# Neural-network predictions for materials that may not exist (not first-principles results)

ML-r2SCAN+rVV10 predicts that glassy H₃₇Si₆₃ (2.627 g/cm3) (remark: a learned potential made the glass) has an energy of formation from the elements of 0.28 eV per atom. ML-r2SCAN+rVV10 predicts that amorphous Al50Ca29B21 oxide (remark: a learned potential made the glass) has an energy of formation from the elements of -3.14 eV per atom. ML-r2SCAN+rVV10 predicts that glassy SiO₂–MgO–Ga₂O₃ (66.3 mol% SiO₂, 23.2 mol% MgO, 10.5 mol% Ga₂O₃) (remark: a learned potential made the glass) has an energy of formation from the elements of -2.78 eV per atom. ML-r2SCAN+rVV10 predicts that glassy SiO₂–Y₂O₃–Al₂O₃ (66.7 mol% SiO₂, 18.7 mol% Y₂O₃, 14.7 mol% Al₂O₃) (remark: a learned potential made the glass) has an energy of formation from the elements of -3.28 eV per atom. ML-r2SCAN+rVV10 gives glassy Ge₄₆Te₂₁Se₃₃ (at.%) (remark: a learned potential made the glass) an energy of formation from the elements of -0.06 eV per atom. ML-r2SCAN+rVV10 predicts that glassy Ta₂₈Fe₁₁C₄₃H₁₈ (at.%, 1.895 g/cm3) (remark: a learned potential made the glass) has an energy of formation from the elements of 0.01 eV per atom. ML-r2SCAN+rVV10 gives amorphous Sr69Si19Zr12 oxide (remark: a learned potential made the glass) an energy of formation from the elements of -3.25 eV per atom. ML-r2SCAN+rVV10 predicts that glassy TiO₂–Ta₂O₅–La₂O₃ (69.3 mol% TiO₂, 21.6 mol% Ta₂O₅, 9.2 mol% La₂O₃) (remark: a learned potential made the glass) has an energy of formation from the elements of -3.29 eV per atom. ML-r2SCAN+rVV10 gives glassy Ga₁₃Te₁₇Se₇₀ (at.%) (remark: a learned potential made the glass) an energy of formation from the elements of -0.12 eV per atom. ML-r2SCAN+rVV10 predicts that glassy In₂O₃–SiO₂–SnO₂ (81.8 mol% In₂O₃, 9.1 mol% SiO₂, 9.1 mol% SnO₂) (remark: a learned potential made the glass) has an energy of formation from the elements of -1.85 eV per atom. ML-r2SCAN+rVV10 gives glassy C₆₃H₅N₁₄Si₁₈ (3.090 g/cm3) (remark: a learned potential made the glass) an energy of formation from the elements of 0.22 eV per atom. ML-r2SCAN+rVV10 gives amorphous Al89Ti9Y2 oxide (remark: a learned potential made the glass) an energy of formation from the elements of -3.25 eV per atom. ML-r2SCAN+rVV10 predicts that amorphous Zn56Hf44 oxide (remark: a learned potential made the glass) has an energy of formation from the elements of -2.70 eV per atom. ML-r2SCAN+rVV10 predicts that glassy MgO–WO₃ (68 mol% MgO, 32 mol% WO₃) (remark: a learned potential made the glass) has an energy of formation from the elements of -2.65 eV per atom. ML-r2SCAN+rVV10 predicts that glassy Sn₁₈Se₈₂ (at.%) (remark: a learned potential made the glass) has an energy of formation from the elements of -0.10 eV per atom. ML-r2SCAN gives amorphous Zr64La29Ni7 (remark: a learned potential made the glass) an energy of formation from the elements of 0.08 eV per atom. ML-r2SCAN+rVV10 predicts that glassy Al₀.₇₈Si₀.₁₂Hf₀.₁O₁.₂₇N₀.₂₂ (remark: a learned potential made the glass) has an energy of formation from the elements of -2.92 eV per atom. ML-r2SCAN+rVV10 predicts that amorphous Ti62Hf27Nb11 oxide (remark: a learned potential made the glass) has an energy of formation from the elements of -3.37 eV per atom. ML-r2SCAN predicts that melt-quenched amorphous Fe₅₃Co₂₀Si₁₆B₁₁ (at.%) (remark: a learned potential made the glass) has an energy of formation from the elements of -0.06 eV per atom. ML-r2SCAN gives glassy Cu₈₄N₁₆ (at.%) (remark: a learned potential made the glass) an energy of formation from the elements of 0.28 eV per atom. ML-r2SCAN predicts that melt-quenched amorphous Ni₆₃Co₁₂Zr₁₁B₁₄ (at.%) (remark: a learned potential made the glass) has an energy of formation from the elements of -0.16 eV per atom. ML-r2SCAN+rVV10 gives glassy Ti₃₄P₃₀Te₃₆ (at.%) (remark: a learned potential made the glass) an energy of formation from the elements of -0.53 eV per atom. ML-r2SCAN+rVV10 gives glassy Sb₁₆Se₇₃S₁₁ (at.%) (remark: a learned potential made the glass) an energy of formation from the elements of 0.01 eV per atom. ML-r2SCAN+rVV10 gives amorphous Ti46W37Ba17 oxide (remark: a learned potential made the glass) an energy of formation from the elements of -2.87 eV per atom.